Estimates from a network trained on simulations for real and hypothetical materials (not calculations):

Formula	Space group	Method	Modulus of rigidity (G) [GPa]
Ta8Pt2C7 (tantalum platinum carbide)	P-3m1	ML-r²SCAN	135
RbIr3Au8	P-1	ML-r²SCAN	27.8
intermetallic SrPdZn	P6_3/mmc	ML-r²SCAN	21.8
Na2CoCu4Ni6PtSe13	Cmm2	ML-r²SCAN	20.2
MgTiN2 (magnesium titanium nitride)	P4/mmm	ML-r²SCAN	186
Mg3HgSe3	Cm	ML-r²SCAN+rVV10	11.8
Mn6Fe7NiIr3Pd15	R-3m	ML-r²SCAN	73
PtNiO3 (platinum nickel oxide)	R-3	ML-r²SCAN	83